Rough figures, taken from calculations and perturbed at random

| crystal | symmetry | system | method | remark | result |
|---|---|---|---|---|---|
| wurtzite gallium(III) nitride | - | (Cd_{Ga}–Al_{Ga}) defect complex | approximate hybrid DFT (HSE06) | - | (−/0) acceptor level above the valence band 0.53 eV |
| cubic dicopper oxide (Cu₂O) | Pn3̄m, No. 224 | (V_{O}–Zn_{Cu}) defect complex | approximate hybrid DFT (HSE06) | - | association energy ((Zn_{Cu}-V_{O})⁰ from Zn_{Cu}⁰ + V_{O}⁰, energy released on pairing) 0.29 eV |
| monoclinic gallia | - | (Si_{Ga}–Be_{Ga}) defect complex | approximate hybrid DFT (HSE06) | - | (0/+) donor level below the conduction band 3.31 eV |
| alpha-aluminium oxide | R3̄c, No. 167 | (V_{Al}–F_{O}) defect complex | approximate hybrid DFT (HSE06) | v_Al can rearrange into a lower defect | association energy ((F_{O}-V_{Al})²⁻ from F_{O}⁺ + V_{Al}³⁻, energy released on pairing) 2.04 eV |
| rocksalt titanium mononitride | Fm3̄m, No. 225 | interstitial O (Oᵢ) diffusion | approximate DFT (r2SCAN) | - | 3D migration energy barrier Em 1.19 eV |
| monoclinic HZO (HfZrO₄) | Pc, No. 7 | (V_{O}–Al_{Zr}) defect complex, atomically ordered alloy | approximate hybrid DFT (HSE06) | - | association energy ((Al_{Zr}-V_{O})⁰ from Al_{Zr}⁻ + V_{O}⁺, energy released on pairing) 0.71 eV |
| gallium antimonide-I | - | (Zn_{Ga}–Te_{Sb}) defect complex | approximate hybrid DFT (HSE06) | - | association energy (Fermi energy at mid-gap, energy released on pairing) 0.78 eV |
| α-quartz SiO2 | P3221 | Mg on Si's site next to interstitial H | approximate hybrid DFT (HSE06) | the host may rearrange around Mg_Si–H_i(+2); the host may rearrange around Mg_Si(+1); a lower state of Mg_Si(+1) may be missing | association energy ((Mg_{Si}-Hᵢ)²⁺ from Mg_{Si}⁺ + Hᵢ⁺, energy released on pairing) 0.78 eV |
| monoclinic hafnium dioxide | - | (In_{Hf}–F_{O}) defect complex | approximate hybrid DFT (HSE06) | - | (0/+) donor level above the valence band 0.5 eV |
| diamond cubic silicon | Fd3̄m, No. 227 | (Liᵢ–Au_{Si}) defect complex | approximate hybrid DFT (HSE06) | - | (0/+) donor level below the conduction band 1.31 eV |
| rutile stannic oxide | P4₂/mnm, No. 136 | interstitial Au (Auᵢ) diffusion, 1+ charge state | approximate hybrid DFT (HSE06) | - | migration energy along [0 0 1] 0.2 eV |
| rocksalt magnesia | - | (N_{O}–F_{O}) defect complex | approximate hybrid DFT (HSE06) | - | association energy ((F_{O}-N_{O})⁰ from F_{O}⁺ + N_{O}⁻, energy released on pairing) 0.74 eV |